Surrogate-model predictions

According to ML-r²SCAN, migration of the F(As)–V(As) pair in zinc-blende GaAs (q = +3) has a migration barrier of 2.37 eV.
At the estimated r²SCAN level, Fe(i) migration in zircon-type ZrSiO4 (q = +2) shows a migration barrier of 0.48 eV.